Surrogate-model predictions

{"formula": "Ti₃Ge(110) deposited on CuCrO₂(112̄0)", "xc": "surrogate r2SCAN+rVV10", "remark": "this method failed a lab check: work of separation", "ideal work of separation [J/m^2]": 2.7}
{"formula": "P63/mmc Dy(0001) on R-3m Sb(0001)", "xc": "surrogate r2SCAN+rVV10", "ideal work of separation [J/m^2]": 1.5}
{"formula": "CrB₄(100) deposited on CaMg₂Sb₂(0001)", "xc": "surrogate r2SCAN+rVV10", "remark": "this method failed a lab check: work of separation", "ideal work of separation [J/m^2]": 2.5}
{"formula": "Pnma TiB(001) on Fm-3m HoS(100)", "xc": "surrogate r2SCAN+rVV10", "ideal work of separation [J/m^2]": 2.1}
{"formula": "Pm-3m YAg(100) on P-3m1 Sc2C(01-11)", "xc": "surrogate r2SCAN+rVV10", "ideal work of separation [J/m^2]": 1.9}
{"formula": "Pm-3m SrMnO3(100) on Fm-3m MgSe(100)", "xc": "surrogate r2SCAN+rVV10", "ideal work of separation [J/m^2]": 1.8}
{"formula": "Cmcm FeAl6(111) on Fm-3m Pt(100)", "xc": "surrogate r2SCAN+rVV10", "ideal work of separation [J/m^2]": 5.2}
{"formula": "Tl(0001) on Hf-ended HfB2(0001) (aluminium diboride structure)", "xc": "surrogate r2SCAN+rVV10", "remark": "this method has passed no lab check, and failed one on pairs that react", "ideal work of separation [J/m^2]": 2.4}
{"formula": "P63/mmc Tc(10-11) on I4/mmm Gd2BiO2(103)", "xc": "surrogate r2SCAN+rVV10", "ideal work of separation [J/m^2]": 2.8}
{"formula": "PtSb(101̄0) deposited on Li₃P(0001)", "xc": "surrogate r2SCAN+rVV10", "remark": "this method failed a lab check: work of separation", "ideal work of separation [J/m^2]": 0.8}
{"formula": "P4/nmm HfSiS(001) on I-42d CaGeN2(001)", "xc": "surrogate r2SCAN+rVV10", "remark": "this method failed a lab check: work of separation", "ideal work of separation [J/m^2]": 0.7}
{"formula": "MoP(101̄1) deposited on CuInSe₂(103)", "xc": "surrogate r2SCAN+rVV10", "remark": "this method failed a lab check: work of separation", "ideal work of separation [J/m^2]": 1.7}